These calculated values have been blurred a little, so none is exact

crystal	space group	system	theory	remark	result
4H-SiC	-	substitutional Cl on the C site in the first coordination shell of N occupying one C site	approximate HSE06	-	binding energy (positive if they attract) (Cl_C(+1) + N_C(+1) → Cl_C–N_C(+2)) 0.43 eV
alpha-Al2O3	-	Cu interstitial beside C on the O site	approximate HSE06	the host may rearrange around C_O–Cu_i(+3); a level of C_O–Cu_i may be missing	binding energy (positive if they attract) (C_O(+2) + Cu_i(+1) → C_O–Cu_i(+3)) 1.02 eV
baddeleyite-type HfO2	-	nearest-neighbour pair of Si on the Hf sublattice and Sc on the Hf sublattice	approximate HSE06	-	energy of the -1/-2 transition below the conduction band bottom 1.38 eV
Si	Fd-3m	He migration by the interstitial mechanism, diamond-cubic, charge 0	approximate r2SCAN	-	diffusion barrier (in all three dimensions) 0.54 eV
monoclinic ZrO2	P21/c	C on O's site next to C on O's site	approximate HSE06	a level of C_O–C_O may be missing	binding energy (positive if they attract) (C_O(-2) + C_O(0) → C_O–C_O(-2)) 2.73 eV